Y6PtTe2 (space group P-62m, No. 189) / ML-r2SCAN+rVV10 / figure of merit ρλ along the optimal transport axis: 14.3 ×10⁻¹⁶ Ω m²
CaGdY2IrO6 (space group R-3c, No. 167) / ML-r2SCAN / c_v at 298 K: 0.341 J/(g K)
ZnSe/InP heterojunction grown on InAs(001) / ML-HSE06 with spin–orbit coupling / predicted band gap E_g of ZnSe: 1.21 eV
Ba3CaNi (space group Pm-3m, No. 221) / ML-r2SCAN / imaginary dielectric function ε_2 (interband only) at 5 eV: 1.74
Ca4SnTe5 (space group I4/mmm) / ML-r2SCAN+rVV10 / density: 4.72 g/cc
CdF5 (space group P2_12_12_1, No. 19) / ML-r2SCAN+U+rVV10 shifted to the HSE06 gap / RI (long-wavelength limit): 1.76
VB (space group R-3m, No. 166) / ML-r2SCAN+rVV10 / atomic volume: 9.09 Å³/atom
MnGa15Si8Te8 (space group C2, No. 5) / ML-r2SCANh / highest magnetic moment on any atom: 4.1 μB
Ga2CoSnO6 (space group P2_1/c, No. 14) / ML-r2SCAN+U / magnon bandwidth W: 2.7 meV
Rb3In2I9 (space group P63/mmc) / ML-r2SCAN+rVV10 / pressure coefficient of the band gap dE_g/dP: -155 meV/GPa
SrFeAtO6 (space group P312, No. 149), at 300 K / ML-r2SCAN / lattice thermal conductivity including grain-boundary scattering (100 nm grains): 3.39 W/(m·K)
Zn4HgSi2S7 (space group C2, No. 5) / ML-r2SCAN and PBEsol+U / largest squared electromechanical coupling factor for thickness-shear vibration: 2.3 %
Zr11In4Pd2W3 (space group C2/m) / ML-r2SCAN / wavelength at the reflectance minimum: 495 nm
ZnTeRhGa (space group F-43m, No. 216) / ML-r2SCAN / transverse sound velocity: 1.68 km/s
ScZr2Cu6 (space group P6/mmm, No. 191) / ML-r2SCAN / minimum principal-axis bare plasma energy ħω_p,min: 3.89 eV
K6SrS4 (space group P6_3mc, No. 186) / ML-r2SCAN / electron polaron stabilization energy: 72 meV
Na2TbYTe4 (space group C2/m, No. 12) / ML-r2SCAN+rVV10 (remark: 4f levels left out) / predicted direct band gap: 1.81 eV
In3CrF6 (space group Pmmm) / ML-r2SCAN / energy separation ΔE to the next valence band: 0.439 eV
Al2GaGe (space group Amm2) / ML-r2SCAN / visible light transmission (VLT) through a 10 nm film: 7.68 %
SrSc2F8 (space group C2/m, No. 12) / ML-r2SCAN / frequency of the highest phonon mode: 580 cm⁻¹
NaCa3TaO6 (space group R-3c) / ML-HSE06 / double refraction: 0.026
TbN (100) with a La2Hf2O7 (110) overlayer / ML-r2SCAN+rVV10 / interface dipole potential step ΔV: -0.18 eV
amorphous Hf40H60 at 1.881 g/cm³ / ML-r2SCAN with HSE06's shift (remark: a learned potential made the glass; this method failed a lab check) / RI at 633 nm: 2.399
MgGeAs2 (space group I-42d), Ge on As's site / ML-DD-RSH-CAM (remark: further charges may be stable) / transition level ε(+/0) measured down from the CBM: 1.58 eV